However they are worded, all statements below give machine-learned estimates of the named method's results, not calculations or measurements. Some random noise has been added.

For reference, the surrogate HSE06 binding energy (separated minus paired, all defects neutral) for a pair of adjacent defects in monoclinic ZrO2 comprising one Se atom in place of a host O atom and the As_O substitutional defect is about 0.5 eV.
The incremental interstitial binding energy for a monovacancy with two Al substituted in its first shell in silicon after capturing Zn at an interstitial site (remark: all defects neutral), according to surrogate HSE06, is 3.5 eV.
With the surrogate HSE06 functional, the binding energy (cost of moving the two defects far apart, all species neutral) for one Co atom in an interstitial position as a nearest neighbour of interstitial Cr in wurtzite AlN works out to about 1.6 eV.
Density functional theory with surrogate r2SCAN+rVV10 puts the relaxed separation work (lower of the values for leaving the impurity on the film or on the substrate) for HfN(001) (rock salt structure) coated with Sn(100), with Si at 12.5 atoms per nm² at the boundary (remark: this method has passed no lab check, and failed one on pairs that react) at about 1.47 J/m2.
Within the surrogate r2SCAN approximation, the interface segregation energy (lowest-energy interface site minus semiconductor bulk site) for the Hf interstitial at the interface of Ni2Si on Ge(111) (remark: an idealized interface) takes the value -3.4 eV.
The surrogate r2SCAN result for the interfacial segregation energy of an interstitial Ru atom at the interface that Si(001) forms with NiZn (remark: an idealized interface) is -2.9 eV.
Note that the surrogate HSE06 neutral-state binding energy for a complex of S on the Ge sublattice and H substituting for Si at nearest-neighbour separation in SiGe is 2.67 eV.
Surrogate HSE06 puts the incremental binding energy (separate cluster and interstitial minus the combined complex, all neutral) for the defect in Ge (Fd-3m) made by adding one B atom in an interstitial position to the vacancy-centred BV cluster at about 5.7 eV.
This section concerns CuAu(101) on C49-type TiSi2(010) with 1.3e15 atoms/cm² of Ti between them (remark: this method has passed no lab check, and failed one on pairs that react), whose work of adhesion (energy per area to part the interface into relaxed surfaces, leaving the impurity where the energy is lower) in surrogate r2SCAN+rVV10 is 3.9 J/m2.
For reference, the surrogate HSE06 defect binding energy (pair and separate parts all uncharged, positive means bound) for Zn at a site normally held by Ce and a single Ni interstitial in adjacent positions in the fluorite CeO2 lattice is 5.3 eV.
Within the surrogate r2SCAN approximation, the interface segregation energy for WB on Si(001) with Bi substituting for Si at the interface (remark: an idealized interface) takes the value about -1.0 eV.
For the 1NN complex of substitutional Co on the Si site with As occupying one C site in SiC (P63mc), the complex binding energy (sum of the two neutral formation energies minus that of the neutral pair) at the surrogate HSE06 level of theory is 3.7 eV.
Checked the surrogate r2SCAN relaxed separation work for Ga(010)/ThO2(110) (fluorite structure) with O impurities at 7.2e14 cm⁻² between film and substrate (remark: not checked against measurements) and got 1.1 J/m2.
Going by surrogate HSE06, the defect-defect binding energy for As on the Se sublattice and one Fe atom adsorbed on the sheet side by side in monolayer WSe2 (remark: all defects neutral) should be about 1.38 eV.
